Surrogate-model predictions

With ML-estimated hybrid DFT (HSE06), we obtain for Zn on W's site next to Zn on W's site in 2H-WSe2 in P63/mmc (remark: shallow levels aren't counted) a transition level above valence band (0/-1) of 0.47 eV.
With ML-predicted hybrid DFT (HSE06), we obtain for a V(Hf)-Na(Hf) pair in monoclinic hafnia a binding energy (positive if they attract) (between neutral defects) of 1.56 eV.
Calculations on an Oᵢ-La(Zr) pair in m-zirconium dioxide with ML-hybrid DFT (HSE06) (remark: shallow levels aren't counted) yield a transition level above valence band (+2/+1) of 0.56 eV.
Calculations on a Cᵢ-Sb(Si) pair in alpha-quartz silicon dioxide with ML-predicted hybrid DFT (HSE06) (remark: shallow levels aren't counted) yield a transition level below conduction band (-1/-3) of 0.72 eV.
Calculations on a Hᵢ-P(O) pair in ordered Hf₀.₅Zr₀.₅O₂ in Pc (alloy in an ordered configuration) with ML-predicted hybrid DFT (HSE06) (remark: shallow levels aren't counted) yield a transition level above valence band (+2/0) of 2.47 eV.
Calculations on vacancy-assisted diffusion of substitutional tantalum on aluminum sites in wurtzite aluminum nitride in P6₃mc (charge state -2) with ML-estimated DFT (r2SCAN) yield a migration barrier of 2.73 eV.
With ML-predicted hybrid DFT (HSE06), we obtain for a Niᵢ-Ga(In) pair in zinc-blende indium(III) phosphide (remark: shallow levels aren't counted) a transition level below conduction band (+2/+1) of 1.08 eV.
With ML-predicted hybrid DFT (HSE06), we obtain for a Mnᵢ-Feᵢ pair in diamond (carbon) a binding energy (positive if they attract) (between neutral defects) of 2.57 eV.
With ML-estimated hybrid DFT (HSE06), we obtain for a V(Y)-Be(Y) pair in C-type yttria a binding energy (positive if they attract) (Be_Y(-1) + v_Y(-1) → Be_Y–v_Y(-2)) of 1.01 eV.
With ML-estimated hybrid DFT (HSE06), we obtain for a Ti(Al)-Be(Al) pair in sapphire (aluminum oxide) (remark: shallow levels aren't counted) a transition level above valence band (+2/+1) of 0.47 eV.
Calculations on a Pt(Si)-Br(Si) pair in diamond cubic silicon with estimated hybrid DFT (HSE06) (remark: shallow levels aren't counted) yield a transition level above valence band (+1/0) of 0.85 eV.
With surrogate DFT (r2SCAN), we obtain for As migration by the vacancy mechanism in TiO2 in I41/amd (anatase, on O's site, paired with a vacancy of O, charge +1) a migration barrier of 2.26 eV.
Calculations on nickel interstitial migration in orthorhombic yttrium trifluoride in Pnma (charge state +3) with estimated hybrid DFT (HSE06) yield a migration barrier of 1.88 eV.
With estimated hybrid DFT (HSE06), we obtain for a Naᵢ-V(B) pair in c-boron nitride a binding energy (positive if they attract) (Fermi level at the conduction band's bottom) of 4.99 eV.
With estimated hybrid DFT (HSE06), we obtain for a Liᵢ-O(N) pair in wurtzite gallium(III) nitride (remark: shallow levels aren't counted) a transition level above valence band (+2/0) of 3.09 eV.
Calculations on Ga on Si's site next to interstitial Na in 4H-SiC in P63mc with estimated hybrid DFT (HSE06) yield a binding energy (positive if they attract) (between neutral defects) of 3.58 eV.